ML estimates for real and hypothetical materials (not calculations).

- AsI3 in bilayer form: ML-r²SCAN+rVV10 (remark: this method failed a lab check) reversible work of separation per unit interface area 0.209 J m-2
- Zn3BeSe4 [P-43m], Rh on Zn's site: an ML model of the study of a defect (r²SCAN, against HSE06's band edges) (remark: further charges may be stable) ΔHf of the defect at EF = E_VBM + Eg/2 in its most favorable growth limit 1.54 eV
- 55.1Al2O3-30.5MgO-10.2P2O5-4.2Y2O3 glass (mol%): ML-r2SCAN (remark: a learned potential made the glass) DC dielectric constant 8.3
- Ba2Mn3Se4O13 [P2_1/c, #14]: ML-r²SCAN+U (remark: without LO-TO splitting) highest Γ-point phonon frequency 821 cm^-1